These calculated values have been blurred a little, so none is exact

silicon, nearest-neighbor B(Si)–F(i) pair; approximate HSE06; E_b (neutral pair from neutral constituents, isolated defects minus complex): 1.26 eV
m-hafnium oxide, nearest-neighbor N(O)–Si(Hf) pair; approximate HSE06; E_b ((N(O)–Si(Hf)) (q = -1) formed from N(O) (q = -1) + Si(Hf) (q = 0), isolated defects minus complex): 0.37 eV
IGZO (No. 10), nearest-neighbor Li(Zn)–F(i) pair, ordered arrangement of the alloy atoms; approximate HSE06 (remark: Li_Zn–F_i(0) can rearrange into a lower defect; Li_Zn–F_i can rearrange into a lower defect); (1+/0) charge transition level above the VBM: 0.26 eV
hexagonal boron nitride, Na(i) diffusion, q=+1; approximate HSE06; ΔE_m for migration in the (0 0 1) plane: 0.44 eV
monoclinic gallium oxide, nearest-neighbor Zr(Ga)–H(i) pair; approximate HSE06; (2+/0) charge transition level below the CBM: -0.19 eV
monoclinic zirconia, nearest-neighbor Cl(O)–V(O) pair; approximate HSE06; E_b ((Cl(O)–V(O)) (q = +1) formed from Cl(O) (q = +1) + V(O) (q = 0), isolated defects minus complex): -0.23 eV
HZO (No. 7), nearest-neighbor F(O)–W(Hf) pair, ordered arrangement of the alloy atoms; approximate HSE06; E_b ((F(O)–W(Hf)) (q = 0) formed from F(O) (q = +1) + W(Hf) (q = -1), isolated defects minus complex): 0.18 eV
α-quartz silica, nearest-neighbor F(O)–S(O) pair; approximate HSE06 (remark: the host may rearrange around F_O–S_O(+2)); E_b ((F(O)–S(O)) (q = +2) formed from F(O) (q = +1) + S(O) (q = +1), isolated defects minus complex): -0.71 eV
bixbyite In2O3 (Ia-3), Ga on In's site next to N on O's site; approximate HSE06; E_b (neutral pair from neutral constituents, isolated defects minus complex): 0.15 eV
4H-silicon carbide, nearest-neighbor B(Si)–Sc(Si) pair; approximate HSE06; E_b ((B(Si)–Sc(Si)) (q = -2) formed from B(Si) (q = -1) + Sc(Si) (q = -1), isolated defects minus complex): 0.04 eV
α-Al2O3 (R-3c), N on O's site next to a vacancy of O; approximate HSE06; (4+/3+) charge transition level below the CBM: 8 eV
rutile germanium dioxide, point defect V(Ge); approximate HSE06 (remark: v_Ge can rearrange into a lower defect); (2−/3−) charge transition level above the VBM: 1.66 eV
gallium nitride, nearest-neighbor As(N)–As(N) pair; approximate HSE06; E_b (E_F at the CBM, isolated defects minus complex): 0.06 eV
aluminum nitride, nearest-neighbor Li(Al)–Sc(Al) pair; approximate HSE06; E_b ((Li(Al)–Sc(Al)) (q = +1) formed from Li(Al) (q = +1) + Sc(Al) (q = 0), isolated defects minus complex): -0.05 eV
zircon-type ZrSiO4, nearest-neighbor P(Si)–H(i) pair; approximate HSE06; E_b (E_F at the VBM, isolated defects minus complex): -0.32 eV
zircon-type hafnium silicate, C(i) diffusion, q=+4; approximate r2SCAN; migration energy barrier along the [0 0 1] direction: 1.92 eV